| Crystal | Theory | Remark | ΔE_form [eV per atom] |
|---|---|---|---|
| amorphous Fe–Co–B–P (78 at.% Fe, 10 at.% Co, 4 at.% B and 8 at.% P) | ML-r2SCAN | a learned potential made the glass | 0.01 |
| amorphous Al-La-Sr-O-N (cation ratio Al:La:Sr = 82:11:7, N/(N+O) = 0.36) | ML-r2SCAN+rVV10 | a learned potential made the glass | -2.56 |
| amorphous In–Sb–Se–S (23 at.% In, 20 at.% Sb, 10 at.% Se and 47 at.% S) | ML-r2SCAN+rVV10 | a learned potential made the glass | -0.41 |
| amorphous ZrH (atomic ratio Zr:H = 75:25, 2.525 g/cm3) | ML-r2SCAN+rVV10 | a learned potential made the glass | -0.08 |